Formula; Symmetry; System; Functional; E_vac − E_VBM [eV]
triclinic Au₂S₃ (001); P-1; -; ML-r2SCAN+D4; 5.69
orthorhombic Bi₄Cu₄S₉ (210); Pnma; -; ML-r2SCAN+rVV10; 4.93
monoclinic NaHfO(AsO₄); C2/c; (201) surface; ML-r2SCAN; 6.63
Li2CeP2; P-3m1; (10-10) surface; ML-r2SCAN; 3.89
triclinic Cu₂GaAlSeS₃ (101); P1; -; ML-r2SCAN; 5.41
InAlSe3; P61; (11-20) surface; ML-r2SCAN+rVV10; 6.05
rhombohedral BiSBr (02-21); R3; -; ML-r2SCAN+rVV10; 6.36
orthorhombic FeGaTiO₅ (130); Cmc2₁; -; ML-r2SCAN; 6.24
orthorhombic Rb₂BeSnTe₄ (001); Fddd; -; ML-r2SCAN+rVV10; 4.61
orthorhombic GaS (100); Iba2; -; ML-r2SCAN+rVV10; 6.13
Na3CdFe2Br9; Pnma; (013) surface; ML-r2SCAN+rVV10; 5.27
CaZn2P2; P-3m1; (0001) surface; ML-r2SCAN; 4.62
trigonal SbAl₂P₃ (11-20); P3m1; -; ML-r2SCAN; 5.23
cubic CrAsS (100); P2₁3; -; ML-r2SCAN+rVV10; 5.33
triclinic C₁₁H₁₅LaO₁₀ (010); P-1; -; ML-r2SCAN+D4; 5.87
rhombohedral RbCrTe₂ (01-12); R3m; -; ML-r2SCAN; 3.76
β-NaFeO2-type LiGaSe₂ (010); -; -; ML-r2SCAN; 6.30
Ge5O4N4; Pmc21; (010) surface; ML-PBEsol; 7.09
monoclinic Ga₃SbAs₂ (111); C2; -; ML-r2SCAN+rVV10; 4.99
Cs2YGaBr6; P21/c; (100) surface; ML-r2SCAN+rVV10; 5.76
tetragonal MgIn₂SnN₄ (001); I-42m; -; ML-r2SCAN; 4.69
monoclinic Ta₂O₅ (100); C2/m; -; ML-r2SCAN+rVV10; 6.89
cubic TlBaSnScO₆ (111); F-43m; -; ML-r2SCAN; 5.03
triclinic BiTiO₄ (0001); P-1; -; ML-r2SCAN+D4; 6.24
cubic SrSe (100); Fm-3m; -; ML-r2SCAN+rVV10; 4.76
LaY9Te9N4; Cm; (010) surface; ML-r2SCAN+rVV10; 4.55
orthorhombic BeGaAsTe (010); Pmn2₁; -; ML-r2SCAN+rVV10; 5.13
orthorhombic Sr₂ZnS₃ (110); Pnma; -; ML-r2SCAN; 4.60
tetragonal NaCaP (112); P4/nmm; -; ML-r2SCAN; 2.98
orthorhombic ZrTaN₃ (100); Pnma; -; ML-r2SCAN; 5.79
triclinic Ge₈Se₇O (001); P-1; -; ML-r2SCAN+rVV10; 5.05
trigonal Cd₃OS₂ (01-12); P-3m1; -; ML-r2SCAN+rVV10; 5.54